Predictions of a model fitted to DFT for real and hypothetical materials:

Formula	Space group	Theory	Lateral contraction ratio ν
GaIrS3	P21/m	ML-r²SCAN	0.262
ZnAu4Hf3	#166	ML-r²SCAN	0.438
Sr2MgMo2O9	I4/m	ML-r²SCAN	0.310
YNiAu	P-31m	ML-r²SCAN	0.377
La3Ti9Nb3In7	Pmmm	ML-r²SCAN	0.285
In2MgLa9	#123	ML-r²SCAN	0.244
RhIr6Ta	#200	ML-r²SCAN	0.264
La8InTe4S3	R-3m	ML-r²SCAN+rVV10	0.279
Sn2Sb2Te4O	#164	ML-r²SCAN+rVV10	0.254
InZr2TaGe	#123	ML-r²SCAN	0.308
HfP	Pnma	ML-r²SCAN	0.257
GaMg3Ca	#11	ML-r²SCAN	0.234
In5NiSc	#123	ML-r²SCAN	0.343
IrRh2CoO8	#10	ML-r²SCAN+U	0.304
AlTi2VO6	P1	ML-r²SCAN+U	0.309
MnBaSe2	#191	ML-r²SCAN+rVV10	0.300
GaNa3Cl6	#163	ML-r²SCAN+rVV10	0.322
Ir2Ca5	#15	ML-r²SCAN	0.291
Zn5Ta3	#65	ML-r²SCAN	0.318
Ga2EuO4	#60	ML-r²SCAN	0.304
MgGa2GeO6	#14	ML-r²SCAN+U	0.284
AlCa6As5	#193	ML-r²SCAN	0.268
Lu2NbFe2Pd	P-62m	ML-r²SCAN	0.338
La4IrPt	C2/m	ML-r²SCAN	0.332
ordered ZrGe0.75Si0.25	#11	ML-r²SCAN	0.247
GaSCO	#186	ML-r²SCAN	0.257
IrAl2GaO6	#15	ML-r²SCAN	0.314
Sc2TaVO3	P1	ML-r²SCAN	0.266
CuRh2Y3	#123	ML-r²SCAN	0.341
LaGaN2	R-3c	ML-r²SCAN	0.341
Al4IrNiY2	#38	ML-r²SCAN	0.261
MgSrSi2	#63	ML-r²SCAN	0.199